Rough figures, taken from calculations and perturbed at random

1. baddeleyite-type HfO2, complex of Ca at a Hf site and Ta on the Hf site: approximate HSE06 binding energy associated with Ca_Hf(-2) + Ta_Hf(0) → Ca_Hf–Ta_Hf(-2) -0.05 eV